| Formula | Method | Remark | Result |
|---|---|---|---|
| In0.25Al0.125Ga0.625As/Al0.4375Ga0.5625As on In0.25Al0.75As(001) | ML-HSE06+SOC | this method failed a lab check | conduction band offset (Al$_{0.4375}$Ga$_{0.5625}$As relative to In$_{0.25}$Al$_{0.125}$Ga$_{0.625}$As) 0.5 eV |
| junction between InGaAs (75% In) and In$_{0.5625}$Ga$_{0.4375}$As$_{0.9375}$P$_{0.0625}$ (substrate: GaSb(001)) | ML-HSE06+SOC | this method failed a lab check | conduction band offset (In$_{0.5625}$Ga$_{0.4375}$As$_{0.9375}$P$_{0.0625}$ relative to In$_{0.75}$Ga$_{0.25}$As) 0.1 eV |
| In0.25Ga0.75N/In0.1875Al0.5Ga0.3125N on ZnO(0001) | ML-HSE06+SOC | this method failed a lab check | conduction band offset (In$_{0.1875}$Al$_{0.5}$Ga$_{0.3125}$N relative to In$_{0.25}$Ga$_{0.75}$N) 0.7 eV |
| InAs0.875Sb0.125/In0.375Al0.625As0.8125Sb0.1875 on AlSb(001) | ML-HSE06+SOC | this method failed a lab check | conduction band offset (In$_{0.375}$Al$_{0.625}$As$_{0.8125}$Sb$_{0.1875}$ relative to InAs$_{0.875}$Sb$_{0.125}$) 0.8 eV |
| junction between GaAs and In$_{0.4375}$Al$_{0.5625}$As$_{0.875}$P$_{0.125}$ (substrate: GaAs(110)) | ML-HSE06+SOC | this method failed a lab check | conduction band offset (In$_{0.4375}$Al$_{0.5625}$As$_{0.875}$P$_{0.125}$ relative to GaAs) 0.1 eV |
| ZnSe0.875Te0.125/In0.375Al0.3125Ga0.3125P on GaAs0.125P0.875(001) | ML-HSE06+SOC | this method failed a lab check | conduction band offset (In$_{0.375}$Al$_{0.3125}$Ga$_{0.3125}$P relative to ZnSe$_{0.875}$Te$_{0.125}$) -0.1 eV |
| junction between InGaP (56.25% In) and AlP (substrate: GaAs(110)) | ML-HSE06+SOC | this method failed a lab check | conduction band offset (AlP relative to In$_{0.5625}$Ga$_{0.4375}$P) -0.3 eV |
| Si0.28125Ge0.71875/Si0.5Ge0.5 on GaAs(001) | ML-HSE06+SOC | this method failed a lab check | conduction band offset (Si$_{0.5}$Ge$_{0.5}$ relative to Si$_{0.28125}$Ge$_{0.71875}$) -0.2 eV |
| Si0.84375Ge0.15625/AlP on Ge(110) | ML-HSE06+SOC | this method failed a lab check | conduction band offset (AlP relative to Si$_{0.84375}$Ge$_{0.15625}$) 0.1 eV |
| junction between Hg$_{0.5}$Zn$_{0.5}$S$_{0.625}$Te$_{0.375}$ and In$_{0.375}$Al$_{0.4375}$Ga$_{0.1875}$As (substrate: InAs(001)) | ML-HSE06+SOC | this method failed a lab check | conduction band offset (In$_{0.375}$Al$_{0.4375}$Ga$_{0.1875}$As relative to Hg$_{0.5}$Zn$_{0.5}$S$_{0.625}$Te$_{0.375}$) 0.4 eV |
| junction between InGaAs (87.5% In) and GaAs (substrate: InP(001)) | ML-HSE06+SOC | this method failed a lab check | conduction band offset (GaAs relative to In$_{0.875}$Ga$_{0.125}$As) 0.4 eV |
| junction between InAsP (68.75% P) and InAlAs (75% In) (substrate: GaAs(001)) | ML-HSE06+SOC | this method failed a lab check | conduction band offset (In$_{0.75}$Al$_{0.25}$As relative to InAs$_{0.3125}$P$_{0.6875}$) 0.1 eV |
| junction between InGaAs (81.25% In) and Al$_{0.9375}$Ga$_{0.0625}$As$_{0.0625}$Sb$_{0.9375}$ (substrate: GaSb(110)) | ML-HSE06+SOC | this method failed a lab check | conduction band offset (Al$_{0.9375}$Ga$_{0.0625}$As$_{0.0625}$Sb$_{0.9375}$ relative to In$_{0.8125}$Ga$_{0.1875}$As) 1.5 eV |
| junction between InAs and In$_{0.625}$Al$_{0.375}$As$_{0.5}$Sb$_{0.5}$ (substrate: ZnTe(001)) | ML-HSE06+SOC | this method failed a lab check | conduction band offset (In$_{0.625}$Al$_{0.375}$As$_{0.5}$Sb$_{0.5}$ relative to InAs) 0.8 eV |
| junction between In$_{0.1875}$Al$_{0.6875}$Ga$_{0.125}$As and In$_{0.1875}$Al$_{0.8125}$As$_{0.4375}$Sb$_{0.5625}$ (substrate: Al$_{0.75}$Ga$_{0.25}$As(001)) | ML-HSE06+SOC | this method failed a lab check | conduction band offset (In$_{0.1875}$Al$_{0.8125}$As$_{0.4375}$Sb$_{0.5625}$ relative to In$_{0.1875}$Al$_{0.6875}$Ga$_{0.125}$As) -0.2 eV |
| junction between AlGaAs (81.25% Al) and GaAsP (6.25% P) (substrate: GaAs(001)) | ML-HSE06+SOC | this method failed a lab check | conduction band offset (GaAs$_{0.9375}$P$_{0.0625}$ relative to Al$_{0.8125}$Ga$_{0.1875}$As) -0.2 eV |